Machine-learning estimates, not calculations

{"compound": "aluminum nitride", "system": "Mn_i migration, charge state +1", "method": "surrogate DFT (r2SCAN)", "migration barrier [eV]": 2.53}
{"compound": "HfZrO4", "space_group": "Pc", "system": "Sr on Hf's site next to Zn on Hf's site, an ordered alloy", "method": "ML-predicted hybrid DFT (HSE06)", "binding energy (positive if they attract) (Fermi level at the host's own trapped hole's level) [eV]": 0.75}